These calculated values have been blurred a little, so none is exact.

The approximate DFT-HSE06 value of the pair binding energy (positive if bound) for neutral pair from neutral constituents for a Be–O defect pair ($\mathrm{Be_{Ga}}$–$\mathrm{O_{N}}$) in wurtzite GaN is 4.20 eV.
With the approximate r²SCAN+rVV10 functional, the work per unit area to rigidly separate the interface for the TiS$_2$–monolayer ZrS$_3$ interface works out to about 0.07 J/m².
The table lists the approximate r²SCAN+rVV10 with HSE06 band edges valence-band edge of SnSe$_2$ above that of ZrSSe for the ZrSSe/SnSe$_2$ vdW heterojunction (remark: this method failed a lab check: barrier for holes) as -0.3 eV.
Here the pair binding energy (positive if bound) for $\mathrm{Lu_{Hf}}^{-1}$ + $\mathrm{N_{O}}^{+5}$ ⇌ ($\mathrm{Lu_{Hf}}$-$\mathrm{N_{O}}$)$^{+4}$ for a Lu–N defect pair ($\mathrm{Lu_{Hf}}$–$\mathrm{N_{O}}$) in monoclinic HfO$_2$ (remark: the host may rearrange around Lu_Hf–N_O(+4); N_O(+5) may not be converged) is given by approximate PBE0 as about 1.6 eV.
The approximate DFT-HSE06 prediction for the E$_m$ (3D) of migration of the Cr interstitial in rhombohedral LaAlO$_3$ (charge state +2, unpaired electrons: 4) is about 1.51 eV.
Method: approximate r²SCAN+rVV10 with HSE06 band edges; property: valence-band edge of Bi$_2$Se$_3$ above that of SnS$_2$; structure: the SnS$_2$/Bi$_2$Se$_3$ vdW heterojunction (remark: this method failed a lab check: barrier for holes); value: 1.23 eV.
Entry for the arsenic dopant replacing silicon at film site 2, next to 4 Co and 2 Si atoms, in sample 1 of an amorphous Co$_{0.50}$Si$_{0.50}$ contact to silicon: approximate HSE06 with spin–orbit coupling segregation energy E$_{seg}$ from the bulk = -0.53 eV.
The entry for tetragonal MoSi$_2$(110) deposited on orthorhombic BaCu$_2$S$_2$(001) (remark: this method failed a lab check: work of separation) records the approximate r²SCAN+rVV10 work of separation as about 2.07 J/m².
The table lists the approximate DFT-HSE06 (-2/-1) double acceptor level below the conduction band for a Mg–Si defect pair ($\mathrm{Mg_{Ga}}$–$\mathrm{Si_{As}}$) in cubic GaAs as about 0.42 eV.
The table lists the approximate r²SCAN+rVV10 with HSE06 band edges barrier height Φ$_{Bn}$ for P63/mcm Zr5Si3(0001) on R-3m GaGeTe(0001) (remark: this method failed a lab check: a barrier's change between two metals on one substrate) as 0.8 eV.
According to approximate HSE06 with spin–orbit coupling, the segregation energy E$_{seg}$ from the bulk for substitutional Se on the Si site (site 5, 7 Ti and 1 Ge neighbors) in the amorphous Ti$_{0.50}$(Si,Ge)0.50 contact film on Si$_{0.5}$Ge$_{0.5}$ (sample 21) equals -2.73 eV.
The short answer is that the approximate PBE0 (+4/+5) transition level above the valence band for a C–F defect pair ($\mathrm{C_{O}}$–$\mathrm{F_{i}}$) in m-HfO$_2$ (remark: C_O–F_i(+5) can rearrange into a lower defect; C_O–F_i(+5) may not be converged; C_O–F_i(+4) can rearrange into a lower defect; C_O–F_i can rearrange into a lower defect) is 1.89 eV.
What does approximate DFT-HSE06 give for the energy of the highest saddle point for an impurity jump of Zr migration by the vacancy mechanism in In2O3 (Ia-3, bixbyite, on In's site, paired with a vacancy of In, charge -2)? 3.14 eV.
In approximate DFT-HSE06, the pair binding energy (positive if bound) for neutral pair from neutral constituents associated with As on N's site next to Zn on Ga's site in wurtzite GaN (P63mc) (remark: As_N–Zn_Ga can rearrange into a lower defect) is about 1.27 eV.
Applied to the orthorhombic AlInN$_2$(100) [wurtzite (11-20)]/cubic InP(110) heterojunction, approximate r²SCAN+rVV10 with HSE06 band edges gives the conduction-band edge of AlInN$_2$ above that of InP as about -0.37 eV.
The approximate r²SCAN+rVV10 with HSE06 band edges result for the valence-band edge of HfS$_2$ above that of PtTeSe of the PtTeSe/HfS$_2$ vdW heterojunction (remark: this method failed a lab check: barrier for holes) is -0.8 eV.
If you need the ΔE$_{seg}$ per defect for a Σ5 (310) grain boundary in iridium with chlorine replacing the host atom at the spacious site, approximate r²SCAN (Ansatz, on a learned potential's structure, grain ang: 16, mesh ang: 40, relaxed ang: 11) gives -3.21 eV.
We report the approximate r²SCAN with HSE06 band edges barrier height Φ$_{Bp}$ for CoIn2 on InAs(001) (remark: this method failed its lab check) as about 0.43 eV.
